- Li3La4InGa4 [Pmm2]: ML-r2SCAN meta-GGA avg. Im ε_inter for λ from 800 to 2500 nm 31.1
- Hf9Zr3Nb3Zn3Bi2 [C2/m]: ML-r2SCAN meta-GGA avg. Im ε_inter for λ from 800 to 2500 nm 43.8
- Mn2GeAs6 [I4/mcm]: ML-r2SCAN meta-GGA avg. Im ε_inter for λ from 800 to 2500 nm 38.7
- Y2Cr6Ni7Se16 [P-3]: ML-r2SCAN+rVV10 avg. Im ε_inter for λ from 800 to 2500 nm 10.9
- Sr2In3Sn2 [C2/m]: ML-r2SCAN meta-GGA avg. Im ε_inter for λ from 800 to 2500 nm 39.9
- La2Ag3Zn [Pmm2]: ML-r2SCAN meta-GGA avg. Im ε_inter for λ from 800 to 2500 nm 45.4
- Pd2AgAu [I4/mmm]: ML-r2SCAN meta-GGA avg. Im ε_inter for λ from 800 to 2500 nm 24.8
- Sr3Mg3Zn2Pt2 [Fm-3m]: ML-r2SCAN meta-GGA avg. Im ε_inter for λ from 800 to 2500 nm 36.1
- Pt6HfSn [P4/mmm]: ML-r2SCAN meta-GGA avg. Im ε_inter for λ from 800 to 2500 nm 24.1
- Mg4Co3Si [R-3m]: ML-r2SCAN meta-GGA avg. Im ε_inter for λ from 800 to 2500 nm 32.8
- YMo2Ga2 [I4/mmm]: ML-r2SCAN meta-GGA avg. Im ε_inter for λ from 800 to 2500 nm 21.8
- Ti15V5Si10Ni6 [P-3m1]: ML-r2SCAN meta-GGA avg. Im ε_inter for λ from 800 to 2500 nm 42.4
- MgRhB [P6222]: ML-r2SCAN meta-GGA avg. Im ε_inter for λ from 800 to 2500 nm 27.5
- In5Sn2Bi4 [P2/m]: ML-r2SCAN+rVV10 avg. Im ε_inter for λ from 800 to 2500 nm 81.8
- Ba5Au2Sn [I4/mcm]: ML-r2SCAN meta-GGA avg. Im ε_inter for λ from 800 to 2500 nm 24.1
- MgNiZn3 [P1]: ML-r2SCAN meta-GGA avg. Im ε_inter for λ from 800 to 2500 nm 48.9
- Zr3Ir2PdZnGa2 [Amm2]: ML-r2SCAN meta-GGA avg. Im ε_inter for λ from 800 to 2500 nm 31.4
- Au4Pt2BiSb [I4/mmm]: ML-r2SCAN meta-GGA avg. Im ε_inter for λ from 800 to 2500 nm 45.9
- Mg8PdZn2 [P4/mmm]: ML-r2SCAN meta-GGA avg. Im ε_inter for λ from 800 to 2500 nm 45.0
- Re2Ni4B3C2N [I4/mmm]: ML-r2SCAN meta-GGA avg. Im ε_inter for λ from 800 to 2500 nm 31.9
- Sr4Mg6F19 [I23]: ML-r2SCAN meta-GGA avg. Im ε_inter for λ from 800 to 2500 nm 1.7
- ordered CaAl0.75Ga0.25 [Pmm2]: ML-r2SCAN meta-GGA avg. Im ε_inter for λ from 800 to 2500 nm 21.1
- Sc2HfGaC [P4/mmm]: ML-r2SCAN meta-GGA avg. Im ε_inter for λ from 800 to 2500 nm 2.5
- YTiIr2Ga [I-4m2]: ML-r2SCAN meta-GGA avg. Im ε_inter for λ from 800 to 2500 nm 32.6